ML-HSE06 + spin-orbit coupling gives GaAs0.5Sb0.5/In0.3125Al0.6875As on In0.375Al0.625As(001) (remark: this method failed a lab check) a valence band lineup (first layer measured from the second layer) of 0.81 eV.
ML-HSE06 + spin-orbit coupling predicts that the In0.6875Ga0.3125As0.6875P0.3125/CdSeTe (Te content 6.25%) heterojunction grown on In0.75Al0.25As(001) (remark: this method failed a lab check) has a valence band lineup (first layer measured from the second layer) of 0.55 eV.
ML-HSE06 + spin-orbit coupling gives the AlN/InSb heterojunction grown on GaN(10−10) (remark: this method failed a lab check) a valence band lineup (first layer measured from the second layer) of -2.49 eV.
ML-HSE06 + spin-orbit coupling gives the InGaAs (In content 68.75%)/AlSb heterojunction grown on InAs(001) (remark: this method failed a lab check) a valence band lineup (first layer measured from the second layer) of -0.12 eV.
ML-HSE06 + spin-orbit coupling gives the GaAsP (P content 12.5%)/InGaP (In content 37.5%) heterojunction grown on Ge(110) (remark: this method failed a lab check) a valence band lineup (first layer measured from the second layer) of 0.40 eV.
ML-HSE06 + spin-orbit coupling predicts that the InGaP (In content 31.25%)/InAsP (P content 87.5%) heterojunction grown on InP(001) (remark: this method failed a lab check) has a valence band lineup (first layer measured from the second layer) of 0.19 eV.
ML-HSE06 + spin-orbit coupling predicts that In0.75Ga0.25As0.4375P0.5625/InAs0.25P0.75 on InP(001) (remark: this method failed a lab check) has a valence band lineup (first layer measured from the second layer) of 0.07 eV.
ML-HSE06 + spin-orbit coupling predicts that the Hg0.3125Zn0.6875S0.625Se0.375/AlGaAs (Al content 62.5%) heterojunction grown on AlAs0.0625P0.9375(001) (remark: this method failed a lab check) has a valence band lineup (first layer measured from the second layer) of -0.68 eV.
ML-HSE06 + spin-orbit coupling predicts that Al0.875Ga0.125As0.0625P0.9375/Al0.8125Ga0.1875As on AlP(001) (remark: this method failed a lab check) has a valence band lineup (first layer measured from the second layer) of -0.70 eV.
ML-HSE06 + spin-orbit coupling predicts that the Hg0.0625Zn0.0625Mg0.875Te/MgSeTe (Te content 75%) heterojunction grown on CdTe(001) (remark: this method failed a lab check) has a valence band lineup (first layer measured from the second layer) of 0.14 eV.
ML-HSE06 + spin-orbit coupling gives the Ge/SiGe (Ge content 43.75%) heterojunction grown on MgS0.75Te0.25(001) (remark: this method failed a lab check) a valence band lineup (first layer measured from the second layer) of 0.32 eV.
ML-HSE06 + spin-orbit coupling predicts that the In0.5625Al0.25Ga0.1875As/AlAs heterojunction grown on InP(001) (remark: this method failed a lab check) has a valence band lineup (first layer measured from the second layer) of 0.26 eV.